According to ML-HSE06, the (001) surface of In2ZnI8 (space group C2/m) (from the bulk band edges) has a valence band maximum below the vacuum level of 6.78 eV.
According to ML-r2SCAN, orthorhombic Sr3LaCrCoH2C4 (space group Pmmm) has an estimated bandgap of 0.00 eV.
At the ML-r2SCAN+rVV10 level, two-layer ScCuP2Se6 (remark: this method failed a lab check) shows a separation work of 0.265 J m⁻².
According to ML-r2SCAN, a neutral vacant vanadium site in orthorhombic V-Nb-Pd compound V6Nb2Pd (space group Immm) (V-rich limit) has an E_f of 2.42 eV.
According to ML-r2SCAN+U, one hydrogen and one oxygen atom with their lattice sites swapped in hexagonal As3Fe2H3O9 (space group P63/m) (charge: 0) has a defect formation energy E_form of a closely spaced antisite pair of 2.04 eV.
At the ML-r2SCAN level, rhombohedral hafnium vanadium carbide (HfV2C2) (space group R-3m) shows an estimated bandgap of 0.00 eV.
At the ML-r2SCAN with HSE06's shift level, a-Hf0.8Ti0.15Lu0.05O1.98 (remark: a learned potential made the glass; this method failed a lab check) shows an estimated Tauc gap energy E_T of 4.36 eV.
According to ML-r2SCAN+rVV10 with HSE06 band edges, InGaAs2(100) [P-4m2] [zincblende (110)] deposited on Y3TaO7(100) [C2221] has an E_v(InGaAs2) - E_v(Y3TaO7) of 2.57 eV.